Machine-learning estimates (not first-principles results):

At the ML-r²SCAN+U level, the (110) surface of Ba2As3O8 (C2/m) shows a filled surface-state level above E_v of 0.17 eV.
According to ML-r2SCAN, TmTaO4(100) (I41/amd, tetragonal) has a filled surface-state level above E_v of 0.39 eV.
According to ML-r2SCAN, MgB2Mo4O16(001) (C2/c, monoclinic) has a filled surface-state level above E_v of 0.21 eV.
According to ML-r²SCAN+U, GaAsO4(111) (Cmc21, orthorhombic) has a filled surface-state level above E_v of 0.6 eV.
At the ML-r2SCAN level, YZrF7(001) (P21/c, monoclinic) shows a filled surface-state level above E_v of 0.7 eV.
At the ML-r2SCAN level, ordered LiGa0.5Al0.5S2(102) (I-4, tetragonal) shows a filled surface-state level above E_v of 0.6 eV.
According to ML-r2SCAN, the (001) surface of ZnAuF3 (Pmma) has a filled surface-state level above E_v of 0.19 eV.
According to ML-r2SCAN, Ba3SrPa2O9(001) (C2, monoclinic) has a filled surface-state level above E_v of 0.23 eV.
According to ML-r2SCAN, the (010) face of hashemite (BaCrO4) has a filled surface-state level above E_v of 0.25 eV.
At the ML-r2SCAN level, PbSnTiO5(310) (C2/c, monoclinic) shows a filled surface-state level above E_v of 0.33 eV.
According to ML-r²SCAN+U, BaFe2CuF10(001) (Pbcm, orthorhombic) has a filled surface-state level above E_v of 0.24 eV.
At the ML-r²SCAN+rVV10 level, ordered BaSe0.8S0.2(011) (Immm, orthorhombic) shows a filled surface-state level above E_v of 0.24 eV.
According to ML-r²SCAN+rVV10, Al2SnSe(101) (I-42d, tetragonal) has a filled surface-state level above E_v of 0.36 eV.
At the ML-r2SCAN level, Sm4Zr3O12(2-10) (P1, triclinic) shows a filled surface-state level above E_v of 0.49 eV.
At the ML-r2SCAN level, CaP2(100) (Pna21, orthorhombic) shows a filled surface-state level above E_v of 0.20 eV.
At the ML-r²SCAN+U level, Cd2Pt3O8(110) (C2/m, monoclinic) shows a filled surface-state level above E_v of 0.29 eV.